Task: estimate the ML-r²SCAN and r²SCAN+rVV10 result for CeSeI2 [P-1].
Answer: static relative permittivity 12.1

Task: estimate the ML-DFT (r2SCAN) result for Ni₃SO₄ [P6₃].
Answer: static relative permittivity 9.7